Rough figures, taken from calculations and perturbed at random.

Checked the approximate r²SCAN trap level Et − Ev (4+/2+) for a carbon–carbon defect pair (C_{O}–C_{O}) in monoclinic HfO2 (remark: C_O–C_O(+4) has rearranged away from the named sites; a level of C_O–C_O may be missing) and got about 0.89 eV.
Based on approximate HSE, the binding energy Eb for neutral defects (energy cost of separating the pair) for a gallium–strontium defect pair (Ga_{Zr}–Sr_{Zr}) in monoclinic ZrO2 (P21/c, no. 14) (remark: the host may rearrange around Ga_Zr–Sr_Zr(0); the host may rearrange around Sr_Zr(0)) is estimated at about 1.50 eV.
What does approximate r²SCAN give for the energy change on moving the impurity from the main interface site to a lattice site in the fifth silicon atomic layer of tin substituted for germanium or silicon at the interface of Si0.5Ge0.5 grown on Si(110) (2D concentration of 1.19×10¹⁴ atoms per cm²) (remark: the alloy is an ordered stand-in)? about 0.0 eV.
Density functional theory with approximate HSE06+SOC puts the energy of segregation from the bulk for B for Si in plane 4 (site 2, with 4 Si as neighbours) at a contact of amorphous Ti0.50Si0.50 on Si, sample 10 at about -0.44 eV.
Note on the As2Te3 (201)/ZnSe (110) heterointerface: valence band offset ΔEv (positive if lower in the substrate) with approximate r2SCAN+rVV10 with HSE06 band edges is about 0.75 eV.
Modelling Cu Σ3(112) with S_i at GB site 1 with approximate r2SCAN (VASP, on a learned potential's structure, cutoff ev: 450, mesh ang: 32), one finds that the mean segregation energy ΔE_seg per point defect is -0.08 eV.
At the approximate r²SCAN level, the ΔE relative to the closest pair (lowest found, q = +1, d = 4.54 Å) for Cd on Ga's site next to F on N's site in wurtzite GaN (P63mc) is about 0.78 eV.
Applied to substitutional C on Ge or Si sites at the Ge/Si(111) interface (2D concentration of 0.65×10¹⁴ atoms per cm²), approximate r²SCAN gives the segregation energy from bulk Ge as -0.13 eV.
Q: What is the approximate HSE trap level Et − Ev (−/2−) for a lutetium–silicon defect pair (Lu_{Hf}–Si_{Hf}) in monoclinic HfO2 (P21/c, no. 14) (remark: some electrons of Lu_Hf–Si_Hf(-2) may be the host's own)? A: about 4.49 eV.
What does approximate HSE give for the trap depth Ec − Et (+/0) of a tantalum–vacancy defect pair (Ta_{Zr}–Vac_{Zr}) in monoclinic ZrO2 (P21/c, no. 14) (remark: the host may rearrange around Ta_Zr–v_Zr(+1); the host may rearrange around Ta_Zr–v_Zr(0))? about 3.1 eV.
Approximate HSE | a tin–iron defect pair (Sn_{Si}–Fe_{i}) in Si | binding energy Eb for n-type limit, EF = Ec (energy cost of separating the pair) | 0.1 eV
